Surrogate-model predictions

compound	theory	remark	work of separation [J/m²]
NiGe (210) covered by Ba (110)	ML-r2SCAN+rVV10	this method has passed no lab check, and failed one on pairs that react	2.15
body-centered cubic W (110) on top of chalcopyrite AgGaTe2 (110)	ML-r2SCAN+rVV10	this method failed a lab check: work of separation	2.14